Estimates, from a fitted model

# ML-estimated volume per atom [Å³]; ML-estimated modulus of elasticity [GPa]; ML-estimated formation enthalpy [eV/atom]; ML-estimated thermal conductivity [W/(cm K)]; ML-estimated Debye temperature θ_D [K]
Na2NiGeO4 | 12.97, 80, -1.87, 0.0392, 420
K7H12Pt4C16Br16O6 | 20.5, 13, -0.61, 0.0101, 140
PdOBr2 (P21/c, #14) | 22.4, 29, -0.32, 0.0285, 160
CrH6C5INO3 | 13.27, 20, -0.48, 0.0196, 250
Cu2Gd2O11Sn2Sr2 | 12.70, 170, -2.52, 0.0312, 410
O5PbRb6 | 22.7, 36, -1.37, 0.0096, 190
C4F6S4Os | 17.22, 15, -0.85, 0.0195, 170
Rb8AsAgC2N2S6 | 28.4, 20, -0.83, 0.0052, 160
intermetallic La3Ga4In2Al4 | 22.3, 100, -0.53, 0.237, 300
NaCuSe2 (sodium copper selenide) | 22.0, 33, -0.59, 0.0109, 200
MgH9C2Br2O4 | 11.77, 21, -1.00, 0.0138, 270
Re2Os3Ru9Se2O15 | 11.62, 220, -1.00, 0.058, 390
Tm2PbPt2 | 21.4, 110, -1.07, 0.243, 190
GaP0.58Sb0.42 | 23.4, 110, -0.38, 0.118, 350
MoCeS4F | 21.4, 56, -1.70, 0.0138, 260
Na3Al4As2O8F9 | 11.40, 120, -2.96, 0.0312, 530
Sc2Cl3 | 23.3, 49, -2.06, 0.0206, 310
CaCoMnSe4 | 22.1, 52, -0.93, 0.0120, 230
Mn6Ge7Ir16 | 14.21, 190, -0.34, 0.076, 240
LaRe2Gd2 | 24.6, 77, -0.07, 0.077, 170
Nd4ZrIn10Te6Se3 | 28.3, 62, -0.94, 0.0336, 180
Cr3Fe2Co3O12 (chromium iron cobalt oxide) | 10.45, 160, -1.80, 0.0457, 510
Cs2Cd(GeSe3)2 | 32.2, 25, -0.82, 0.0053, 140
K2CaZrGe2Br2O7 | 18.38, 65, -2.50, 0.0138, 320